Estimates from a network trained on simulations for real and hypothetical materials (not simulated directly).

Task: estimate the ML-r2SCAN result for TiAuIn in F-43m.
Answer: total infrared intensity 575 km/mol

Q: What does ML-r2SCAN give for Al₄GaRu₄Ge in P4mm?
A: The interband ε2 (5 eV) is 10.2.